Surrogate-model predictions for possibly hypothetical materials

Q: What does ML-r2SCAN shifted to the HSE06 gap give for HgNbSbO6 (space group Pc)?
A: The index of refraction for c-polarized light (589 nm) is 2.25.

Q: What does ML-r2SCAN shifted to the HSE06 gap give for Ga2ZnSiO6 (space group P2/m)?
A: The index of refraction for c-polarized light (589 nm) is 1.77.

Q: What does ML-r2SCAN shifted to the HSE06 gap give for Sr2BaO2F2 (space group I4/mmm)?
A: The index of refraction for c-polarized light (589 nm) is 1.72.

Q: What does ML-r2SCAN shifted to the HSE06 gap give for SnZnCaF6 (space group P312)?
A: The index of refraction for c-polarized light (589 nm) is 1.65.

Task: estimate the ML-r2SCAN shifted to the HSE06 gap result for FeLaPoO6 (space group P-31c).
Answer: index of refraction for c-polarized light (589 nm) 2.17

Q: What does ML-r2SCAN+U+rVV10 shifted to the HSE06 gap give for Fe3Sb2O4Cl4 (space group Cmce)?
A: The index of refraction for c-polarized light (589 nm) is 2.04.

Q: What does ML-r2SCAN shifted to the HSE06 gap give for OsCdNa2O4 (space group I-4)?
A: The index of refraction for c-polarized light (589 nm) is 2.11.

Task: estimate the ML-r2SCAN+U+rVV10 shifted to the HSE06 gap result for Fe2TlCsI8 (space group P-3).
Answer: index of refraction for c-polarized light (589 nm) 2.64

Q: What does ML-r2SCAN shifted to the HSE06 gap give for BaTlCsF6 (space group P-31c)?
A: The index of refraction for c-polarized light (589 nm) is 1.47.

Task: estimate the ML-r2SCAN+U shifted to the HSE06 gap result for InSbF5 (space group C2/c).
Answer: index of refraction for c-polarized light (589 nm) 1.75

Q: What does ML-r2SCAN shifted to the HSE06 gap give for InK3Sb2S3O3 (space group P-3m1)?
A: The index of refraction for c-polarized light (589 nm) is 2.13.

Task: estimate the ML-r2SCAN shifted to the HSE06 gap result for Sn5Mn6Sr6Ge3S20 (space group Pmn21).
Answer: index of refraction for c-polarized light (589 nm) 2.99

Q: What does ML-r2SCAN+rVV10 shifted to the HSE06 gap give for Pu2NpK2S6 (space group C2/m)?
A: The index of refraction for c-polarized light (589 nm) is 2.19.

Task: estimate the ML-r2SCAN shifted to the HSE06 gap result for TbLi3NaH3Se5 (space group R-3m).
Answer: index of refraction for c-polarized light (589 nm) 2.21

Q: What does ML-r2SCAN+U shifted to the HSE06 gap give for SrZnSe2O8 (space group P21/c)?
A: The index of refraction for c-polarized light (589 nm) is 1.77.

Q: What does ML-r2SCAN+U+rVV10 shifted to the HSE06 gap give for WTl2SCl5 (space group I-4)?
A: The index of refraction for c-polarized light (589 nm) is 2.43.